Estimates, from a fitted model

ML-estimated energy gap [eV]:
CsTiP2S7 is 1.84
Cu0.88Ga0.815Ge0.1666Si0.0034S2 is 2.18
BiSBr0.96Cl0.04 is 1.91
GdCo0.3Fe0.7O3 is 1.82
AgSiS4In is 2.89
Cs2ZnSn3S8 is 2.77
ReSO is 1.26
Sn0.53Ca0.47S is 1.61
Cd2GaAgSe4 is 1.44
Tl3.8Cs0.2HgI6 (Pbam) is 2.33
RhSbSe is 0.74
NaSbS3 is 2.05
BaSi(AsO4)2 is 5.35
Bi2O2.49Se0.51 is 1.49
Ga2Ru0.96Fe0.04 is 0.36
Be0.45Zn0.55O is 4.93